A fitted model's guesses for materials that may not exist (not simulated directly)

Calculations on FeSi16As15 in Cm, #8 with ML-HSE yield a predicted Eg of 1.1 eV.
With ML-DD-r2SCANH with spin-orbit coupling, we obtain for Mo2Mg4Sm2Se5O23 in P-1, #2 (remark: 4f levels left out) a predicted Eg of 6.1 eV.
With ML-HSE, we obtain for BaBi30ReO40S8 in P1 a predicted Eg of 1.7 eV.
Calculations on Mg2SnO4 in I-42d with ML-DD-r2SCANH with spin-orbit coupling yield a predicted Eg of 5.8 eV.
With ML-HSE, we obtain for In2HgSe2 in P3m1, #156 a predicted Eg of 0.8 eV.
Calculations on Ba3Ge4Se in Pnma, #62 with ML-HSEsol yield a predicted Eg of 1.3 eV.
Calculations on In2BeAg2S5 in I-42d, #122 with ML-HSE yield a predicted Eg of 1.9 eV.
With ML-HSE, we obtain for AgNi3 in I4/mmm, #139 a predicted Eg of 0.0 eV.
Calculations on Bi2Ba3Se6 in R3c, #161 with ML-HSE06+D3 yield a predicted Eg of 1.6 eV.
Calculations on B5Te5H13N2O3 in P-4m2, #115 with ML-HSE yield a predicted Eg of 1.3 eV.
With ML-HSE, we obtain for CoGe64 in R-3m, #166 a predicted Eg of 0.2 eV.
With ML-GW (G0W0@HSE06), we obtain for CA2 (CaAl4O7) in Pmn2_1, #31 a predicted Eg of 7.9 eV.
Calculations on BiLuO4 in P2/c, #13 with ML-HSE06 with spin-orbit coupling yield a predicted Eg of 1.9 eV.
Calculations on Ag2Ru2Pr in I4/mmm, #139 with ML-HSE (remark: 4f levels left out) yield a predicted Eg of 0.0 eV.
Calculations on Cd18MnMgTe17S3 in Pc, #7 with ML-HSE06+D3 yield a predicted Eg of 1.7 eV.
Calculations on Ca4Be3SeO4F12 in P1, #1 with ML-HSE yield a predicted Eg of 7.0 eV.